Within ML-r2SCAN, Cu2Zn3Ga (C2/m) is found to have an interband ε2 (0.5 eV) of 73.